Note: every value here is a machine-learned estimate of the named method's result; none was calculated or measured. Some random noise has been added.

When In(101) on B-terminated Mo$_{2}$B(001) with 1.2e15 atoms/cm² of C between them (remark: not checked against measurements) is treated with ML-predicted DFT-r2SCAN, the relaxed interfacial work of separation is 0.8 J/m2.
Note on the NiAl(110)/Y-terminated YB$_{2}$(11$\bar{2}$1) interface with 2.8 atoms of Cl per square nanometre (remark: this method has passed no lab check, and failed one on pairs that react): interfacial work of separation (both surfaces relaxed, impurity retained by the one that binds it more strongly) with ML-predicted r2SCAN+rVV10 is about 0.9 J/m2.
When a film of Pb(001) on Si-terminated Mo$_{3}$Si(110) with Si impurities at 4.5e14 cm⁻² at the interface (remark: this method has passed no lab check, and failed one on pairs that react) is treated with ML-predicted r2SCAN+rVV10, the work of separation (relaxed separated slabs minus the joined interface, per unit area, with the impurity on its preferred side) is about 1.0 J/m2.
Estimated relaxed adhesion energy (work per area to split the interface, minimized over which surface keeps the impurity) for an overlayer of Pt(111) on SrMoO$_{4}$(001) with 0.92 ML of Mn at the buried interface (remark: this method failed a lab check: a work of adhesion's change between two substrates) (ML-predicted r2SCAN+rVV10): 1.8 J/m2.
